compound & method & remark & barrier height Φ$_{Bn}$ [eV] \\
\hline
AlGaN$_2$(000$\bar{1}$)–CuGa$_2$ interface & ML-r²SCAN with HSE06 band edges & this method failed a lab check & 1.6 \\
F-terminated diamond(110)–ScP interface & ML-r²SCAN with HSE06 band edges & this method failed a lab check & 1.1 \\
AlGaN$_2$(10$\bar{1}$0)–TaCr$_2$ interface & ML-r²SCAN with HSE06 band edges & this method failed a lab check & 1.6 \\
InAlP$_2$(001)–Cr$_3$Ge interface & ML-r²SCAN with HSE06 band edges & this method failed a lab check & 1.1 \\
NbPtSi on ZnS(110) & ML-r²SCAN with HSE06 band edges & this method failed a lab check & 1.5 \\
AlAs(110)–LaB$_6$ interface & ML-r²SCAN with HSE06 band edges & this method failed a lab check & 0.9 \\
Ta3B4 on ZnO(0001) & ML-r²SCAN with HSE06 band edges & this method failed a lab check & -0.6 \\
Si(111)–SrVO$_3$ interface & ML-r²SCAN with HSE06 band edges & this method failed a lab check & 0.5 \\